Estimates, from a fitted model

ML-estimated static dielectric constant ε(0)
Mn0.15Mg0.85Ta2O6 = 29.6
Ba1.92Nd0.038B0.002Pr0.04MgSi2O7 [P-421m] = 8.5
Ba₂PS₆Sc = 14.2
LuFe₀.₄₂Mn₀.₅₈O₃ = 18.3
V₄GeO₈ = 14.5
Ho₃VO₇ = 18.8
Sc3Mn6P3Os2O22 = 13.3
Al₄Co₃As₆O₂₄ = 6.9
Bi0.41Y0.59VO4 = 22.5
Ca2CoGe2O7 = 12.4
GdFe₂O₅ = 20.3
K₆Al₅P₇ = 11.3
CsLaTa2O7 [Pmc21] = 53
Fe6Mg9O20Zr = 14.1
Sr3Cr3Pb2ClO9 = 19.5
Sr₂Si₂NiO₇ = 8.4